compound; symmetry; case; theory; remark; (0/1+) charge transition level above the VBM [eV]
monoclinic La2Si2O7 (lanthanum disilicate); C2/m; Eu at the La position (Eu(La)); ML-r2SCAN with HSE06 band edges; further charges may be stable; 0.92
orthorhombic francium platinum fluoride (Fr2PtF6); Pbcm; native F interstitial (F(i)); ML-r2SCAN with HSE06 band edges; further charges may be stable; 0.72
orthorhombic calcium magnesium germanide (CaMgGe); Pnma; native Ca interstitial (Ca(i)); ML-r2SCAN with HSE06 band edges; further charges may be stable; 0.27
monoclinic strontium bismuth selenide (SrBi2Se4); P21/c; Se antisite on the Bi site (Se(Bi)); ML-DD-RSH-CAM; further charges may be stable; 0.62
orthorhombic potassium copper sulfide (KCuS); Pnma; F at the S position (F(S)); ML-r2SCAN+rVV10 with HSE06 band edges; further charges may be stable; 1.51
tetragonal silver mercury aluminum sulfide (AgHg2AlS4); I-42m; Sr at the Ag position (Sr(Ag)); ML-HSE06; further charges may be stable; 1.55
Y5Si3N9; Cmce; interstitial Si; ML-HSE06; further charges may be stable; 2.56
ZnTe; F-43m; O on Te's site; ML-DD-RSH-CAM; further charges may be stable; 0.01